Surrogate-model predictions for real and hypothetical materials:

cubic ScPt(110)/orthorhombic TlF(100) by ML-r2SCAN+rVV10 with HSE06 band edges (remark: this method failed a lab check) => electron barrier 0.4 eV
hcp Er(101̄0)/cubic CuI(110) by ML-r2SCAN+rVV10 with HSE06 band edges (remark: this method failed a lab check; 4f levels left out) => electron barrier 1.1 eV
cubic ScPt(111)/orthorhombic Cu₂ZnSiS₄(010) by ML-r2SCAN+rVV10 with HSE06 band edges (remark: this method failed a lab check) => electron barrier 1.3 eV
body-centered cubic W(100)/orthorhombic perovskite GdGaO₃(001) by ML-r2SCAN+rVV10 with HSE06 band edges (remark: this method failed a lab check; 4f levels left out) => electron barrier 2.1 eV
TiSi₂(010) (Fddd)/orthorhombic Zn₂SnO₄(100) [spinel (110)] by ML-r2SCAN+rVV10 with HSE06 band edges (remark: this method failed a lab check) => electron barrier 0.0 eV
Im-3m Na(111) on P212121 BaGeO3(001) by ML-r2SCAN+rVV10 with HSE06 band edges (remark: this method failed a lab check) => electron barrier 0.4 eV
tetragonal MoO₂(100)/B3 AlSb(111)A, lattice match 2 by ML-r2SCAN+rVV10 with HSE06 band edges (remark: this method failed a lab check) => electron barrier 1.2 eV
tetragonal Pt₃Ge(101)/hexagonal GaN(101̄0) by ML-r2SCAN+rVV10 with HSE06 band edges (remark: this method failed a lab check) => electron barrier 1.6 eV
Fm-3m Al(100) on Immm Sr2PdO3(001) by ML-r2SCAN+rVV10 with HSE06 band edges (remark: this method failed a lab check) => electron barrier 0.5 eV
cubic RhSi(111)/cubic AlP(110) by ML-r2SCAN+rVV10 with HSE06 band edges (remark: this method failed a lab check) => electron barrier 0.9 eV
P4/nmm Ta2Se(001) on P63/mmc MnTe(10-10), fit 2 by ML-r2SCAN+rVV10 with HSE06 band edges (remark: this method failed a lab check) => electron barrier 0.1 eV
orthorhombic TiSi(210)/monoclinic B₄C(010) by ML-r2SCAN+rVV10 with HSE06 band edges (remark: this method failed a lab check) => electron barrier 2.1 eV
hexagonal Ti(0001)/chalcopyrite CuInTe₂(110) by ML-r2SCAN+rVV10 with HSE06 band edges (remark: this method failed a lab check) => electron barrier 0.1 eV
I-4 Ni3P(110) on Cmc21 Si2N2O(110) by ML-r2SCAN+rVV10 with HSE06 band edges (remark: this method failed a lab check) => electron barrier 4.3 eV
cubic YB₆(110)/tetragonal HgCdTe₂(001) [zincblende (100)] by ML-r2SCAN+rVV10 with HSE06 band edges (remark: this method failed a lab check) => electron barrier -0.3 eV
cubic Laves phase LuIr₂(100)/monoclinic MgMoO₄(110) by ML-r2SCAN+rVV10 with HSE06 band edges (remark: this method failed a lab check) => electron barrier 1.0 eV
face-centered cubic Al(111)/tetragonal Ba₂ZnN₂(101) by ML-r2SCAN+rVV10 with HSE06 band edges (remark: this method failed a lab check) => electron barrier 0.4 eV
Cmcm HfSi2(021) on R-3m KYS2(10-14), fit 2 by ML-r2SCAN+rVV10 with HSE06 band edges (remark: this method failed a lab check) => electron barrier 1.1 eV
hexagonal ScB₂(112̄0)/orthorhombic InGaN₂(010) [wurtzite (10-10)] by ML-r2SCAN+rVV10 with HSE06 band edges (remark: this method failed a lab check) => electron barrier -0.3 eV
Im-3m Ta(110) on R-3 CaSnO3(0001) by ML-r2SCAN+rVV10 with HSE06 band edges (remark: this method failed a lab check) => electron barrier -0.2 eV
tetragonal NbAs(103)/trigonal Pd₃P₂S₈(0001) by ML-r2SCAN+rVV10 with HSE06 band edges (remark: this method failed a lab check) => electron barrier 0.6 eV
Fm-3m TiN(100) on P21/c Bi2O3(10-1) by ML-r2SCAN+rVV10 with HSE06 band edges (remark: this method failed a lab check) => electron barrier 0.5 eV
Cmcm ScGe2(021) on R3m MoS2(0001) by ML-r2SCAN+rVV10 with HSE06 band edges (remark: this method failed a lab check) => electron barrier 0.5 eV
P63/mmc C(0001) on C2/c Nb2O5(100) by ML-r2SCAN+rVV10 with HSE06 band edges (remark: this method failed a lab check) => electron barrier 0.3 eV